Neural-network predictions for possibly hypothetical materials (not calculations)

Calculations on AlGaAs₂(001) contacted by Ti with ML-r²SCAN yield an interface energy of -0.70 J/m².
With ML-r²SCAN, we obtain for β-Ga₂O₃(-201) contacted by NbC an interface energy of -0.13 J/m².
With ML-r²SCAN, we obtain for InGaP₂(110) contacted by TiSb an interface energy of 0.38 J/m².
Calculations on AlGaN₂(0001) contacted by PtSn₄ with ML-r²SCAN yield an interface energy of 1.36 J/m².
With ML-r²SCAN, we obtain for AlP(110) contacted by TaIr an interface energy of 1.14 J/m².
With ML-r²SCAN, we obtain for Sc3FeC4 on AlGaN2(000-1) an interface energy of 0.05 J/m².
Calculations on GaP(100) contacted by Sr with ML-r²SCAN yield an interface energy of -2.04 J/m².
With ML-r²SCAN, we obtain for ZnO(10-10) contacted by VPt an interface energy of 0.61 J/m².
With ML-r²SCAN, we obtain for Pt2Te3 on GaP(110) an interface energy of 0.65 J/m².
With ML-r²SCAN, we obtain for ZnS(001) contacted by Au₃Cu an interface energy of 0.91 J/m².
With ML-r²SCAN, we obtain for RhIn on GaSb(001) an interface energy of 0.54 J/m².
Calculations on Si(111) contacted by Er₅Si₃, with Zr segregation with ML-r²SCAN yield an interface energy of 0.24 J/m².
With ML-r²SCAN, we obtain for NbB2 on c-BN(110) an interface energy of 3.87 J/m².
With ML-r²SCAN, we obtain for InAs(100) contacted by Hf₂Si an interface energy of 0.38 J/m².
With ML-r²SCAN, we obtain for InGaP₂(001) contacted by BePd an interface energy of 0.79 J/m².
With ML-r²SCAN, we obtain for CdS(000-1) contacted by Ti₃Au an interface energy of -0.80 J/m².
With ML-r²SCAN, we obtain for β-Ga₂O₃(010) contacted by PtGe an interface energy of 1.52 J/m².
Calculations on InAlAs₂(110) contacted by PdSn with ML-r²SCAN yield an interface energy of 0.76 J/m².
Calculations on Pt2Ga3 on Si(001), with segregated Pt with ML-r²SCAN yield an interface energy of 0.35 J/m².
Calculations on AlGaN₂(10-10) contacted by Pd₂Ge with ML-r²SCAN yield an interface energy of 2.13 J/m².
Calculations on Ge(111) contacted by TiN with ML-r²SCAN yield an interface energy of 1.80 J/m².
Calculations on TiGa3 on AlGaN2(000-1) with ML-r²SCAN yield an interface energy of 0.66 J/m².
With ML-r²SCAN, we obtain for Ge(111) contacted by SrVO₃ an interface energy of -0.10 J/m².
Calculations on SiGe(100) contacted by ScAl₃ with ML-r²SCAN yield an interface energy of 0.81 J/m².